Machine-learning estimates for known or invented materials (not first-principles results).

Calculations on the (001) face of CoGaCrO₄ (P4₁22) with ML-r2SCAN+U yield an ionization potential of 5.1 eV.